Estimates, from a fitted model

For each compound: ML-estimated Debye temperature θ_D [K]; ML-estimated bulk modulus [GPa]; ML-estimated temperature of fusion [K]; ML-estimated modulus of rigidity [GPa]; ML-estimated Young's modulus [gigapascals]
HoIr0.3Co0.7Sn | 270 109 1654 52 132
TmP [F-43m] | 340 99 2907 65 154
PrCo1.71As2Ni0.09 | 310 83 1576 54 138
CaIr2Sn2 | 220 118 1713 37.4 102
LaBiTeSO [P4/nmm, No. 129] | 200 54 1382 26.0 67
N0.3O0.7 | 250 11.2 280 8.0 20.2
Na2NiH4 | 390 25.4 703 16.9 42.1
LuMgGa | 320 69 1410 49.2 118
Mo0.75W0.25B4.2 [P63/mmc, No. 194] | 890 258 2419 231 540
Mn3Hg2 | 230 68 1125 36.2 94
Ag2CrSe2.4S1.6 | 160 28.8 826 11.0 29.0
TaRhLa4 | 140 45.8 1061 15.9 44.5
GaO | 370 95 1619 38.1 102
SrTaFeAs2 | 230 71 1684 35.9 94
Cs4BiP3Se7 | 120 15.5 889 7.7 20.1
Fe2O | 360 129 1463 43.5 120